At the ML-r²SCAN level, Si0.82Al0.12Sc0.06Ox glass (remark: a learned potential made the glass) shows a formation energy per atom (ΔEf) of -2.97 eV/atom.
According to ML-r²SCAN, Si0.57Y0.43O1.78 glass (remark: a learned potential made the glass) has a formation energy per atom (ΔEf) of -3.30 eV/atom.
According to ML-r²SCAN+D3, amorphous As29Si18Se22Te31 (remark: a learned potential made the glass) has a formation energy per atom (ΔEf) of -0.04 eV/atom.
At the ML-r²SCAN level, Sr0.41Si0.34Al0.25O1.47 glass (remark: a learned potential made the glass) shows a formation energy per atom (ΔEf) of -3.18 eV/atom.
According to ML-r²SCAN+D3, Se0.8Sb0.13Si0.07 glass (remark: a learned potential made the glass) has a formation energy per atom (ΔEf) of -0.08 eV/atom.
At the ML-r²SCAN+D3 level, Se0.67As0.24Si0.09 glass (remark: a learned potential made the glass) shows a formation energy per atom (ΔEf) of -0.11 eV/atom.
At the ML-r²SCAN level, Si0.36Al0.33Mg0.31O1.52 glass (remark: a learned potential made the glass) shows a formation energy per atom (ΔEf) of -2.99 eV/atom.
According to ML-r²SCAN+D3, S0.56Ga0.39Se0.05 glass (remark: a learned potential made the glass) has a formation energy per atom (ΔEf) of -0.72 eV/atom.
According to ML-r²SCAN, Sr0.36Si0.36Ta0.28O1.78 glass (remark: a learned potential made the glass) has a formation energy per atom (ΔEf) of -3.11 eV/atom.
According to ML-r²SCAN+D3, Ge0.43Se0.41Te0.08Sb0.04Si0.04 glass (remark: a learned potential made the glass) has a formation energy per atom (ΔEf) of -0.10 eV/atom.
At the ML-r²SCAN level, amorphous Y55Si30Sr15 oxide (remark: a learned potential made the glass) shows a formation energy per atom (ΔEf) of -3.47 eV/atom.
At the ML-r²SCAN level, Al0.47La0.42Si0.11O1.55 glass (remark: a learned potential made the glass) shows a formation energy per atom (ΔEf) of -3.38 eV/atom.
According to ML-r²SCAN, La0.51Si0.3Ta0.11Y0.08O1.76 glass (remark: a learned potential made the glass) has a formation energy per atom (ΔEf) of -3.44 eV/atom.
According to ML-r²SCAN+D3, amorphous Ge17Si16Te67 (remark: a learned potential made the glass) has a formation energy per atom (ΔEf) of 0.05 eV/atom.
According to ML-r²SCAN+D3, Te0.75As0.17Sb0.08 glass (remark: a learned potential made the glass) has a formation energy per atom (ΔEf) of 0.10 eV/atom.
According to ML-r²SCAN, La0.38Sr0.33Si0.29O1.48 glass (remark: a learned potential made the glass) has a formation energy per atom (ΔEf) of -3.37 eV/atom.